# ML estimates for materials that may not exist (not calculations)

Crystal, Space group, Method, Remark, Result
W₃N₂, "P6₃/mcm, #193", ML-r²SCAN, -, estimated VBM–CBM gap 0.00 eV
"Ge₀.₈₄₃₇₅Si₀.₁₅₆₂₅/GaP₀.₄₃₇₅As₀.₅₆₂₅ interface, pseudomorphic on Si₀.₇₅Ge₀.₂₅(001)", -, ML-HSE06 + spin-orbit coupling, this method failed a lab check, barrier height for holes going from Si₀.₁₅₆₂₅Ge₀.₈₄₃₇₅ to GaAs₀.₅₆₂₅P₀.₄₃₇₅ 0.66 eV
Zn₂CaSeO₆, "C2/c, #15", ML-HSE, -, estimated VBM–CBM gap 3.43 eV
alumina(011̄1) surface, "P3₁21, #152", an ML model of the study of adsorption in HSE06+D4 (starting from r2SCAN's structures), -, energy of adsorption of hydrogen from D4-corrected HSE06 0.60 eV
CdF₂·2H₂O, "C222₁, #20", ML-r²SCAN, -, estimated VBM–CBM gap 4.28 eV
Mg₃PtAl, "P2₁/m, #11", ML-r²SCAN, -, ΔE_f -0.47 eV atom⁻¹
La(111) on BaO(110) (rock salt structure), -, ML-r2SCAN+rVV10 with HSE06 band edges, -, electron Schottky barrier -0.10 eV
Er₄Al₄N₁₁, "P1, #1", ML-r²SCAN, -, r2SCAN electronic dielectric constant 6.68
ScHfCu₆, "P1̄, #2", ML-r²SCAN, -, estimated VBM–CBM gap 0.00 eV
Ba₃Pd/a-Al₂O₃ gate stack, -, ML-r²SCAN, a learned potential made the glass; this method failed a lab check, effective work function of the metal on the dielectric 3.24 eV
Ca3In20SnO32, Pm, ML-r²SCAN, -, ΔE_f -1.91 eV atom⁻¹
Ga2ZrO5, Pbam, ML-HSE, -, ε_inf 3.97